ML estimates:

crystal  symmetry  case  functional  remark  result
Ba₆Ga₃BiTe₄S₈  P1̄  -  ML-r2SCAN and r2SCAN+rVV10  -  ε_s 16.1
YTaO4  P2/c  N on O's site  an ML model of the study of a defect (r2SCAN, against HSE06's band edges)  further charges may be stable  E_f(defect) at E_F = (E_V + E_C)/2 for the most favorable chemical potentials 1.39 eV
amorphous As0.8Y0.2O2.3 on 3C-SiC  -  -  ML-r2SCAN with hybrid band edges  a learned potential made the glass; this method failed a lab check  ΔE_c (As₀.₈Y₀.₂O₂.₃ minus 3C-SiC) 1.22 eV
Au3K2Ga  P6/mmm  -  ML-r2SCAN  -  enthalpy of formation -0.33 eV per atom
Nb₂CSeS(011̄1) surface  P321  -  ML-RPBE  -  H adsorption energy (RPBE) -0.22 eV
AlAs/In₀.₁₈₇₅Al₀.₆₂₅Ga₀.₁₈₇₅P heterojunction (substrate: Al₀.₉₃₇₅Ga₀.₀₆₂₅As₀.₃₁₂₅P₀.₆₈₇₅(001))  -  -  ML-HSE06 with spin–orbit coupling  this method failed a lab check  conduction band offset ΔE_c (positive if lower in AlAs) 0.03 eV
LaPrFeN2  Pnma  N migration by the vacancy mechanism, path: the easiest  ML-r2SCAN on a learned potential's paths  -  migration energy 1.92 eV
Ca₃Sc₂O₆(0 0 1) surface  I4/mmm  -  ML-r2SCAN  -  surface energy 0.90 J m-2
CaTiSb₂F₁₆  Pmmm  -  ML-r2SCAN+rVV10  without LO-TO splitting  highest-frequency Γ mode without LO–TO splitting 747 cm^-1
Al₅Ir₃  P4/m  neutral Ir vacancy, Ir-rich conditions  ML-r2SCAN  -  E_form 2.47 eV
Ag  -  isolated Se solute atom  ML-r2SCAN  -  enthalpy of solution from the pure element 0.14 eV
SrLaSnNbO₆  P1̄  -  ML-r2SCAN+U  -  electron effective mass m* 1.29 mₑ